ML estimates for materials that may not exist.

ML-RPBE predicts that the (001) face of Pt$_{6}$Cr [C2/c, monoclinic] has a H adsorption energy (RPBE) of -0.35 eV.
ML-r²SCAN predicts that NbZn$_{8}$GaBi$_{3}$Sb$_{3}$O$_{24}$ [Pnma, orthorhombic] has a r2SCAN-calculated ε$_{inf}$ of 4.71.
ML-r²SCAN predicts that LiDyS2 [R-3m] has a static relative permittivity of 19.1.
ML-r²SCAN gives a CaSn$_{3}$/InGaP$_{2}$(110) Schottky junction an interfacial energy of 0.06 J m-2.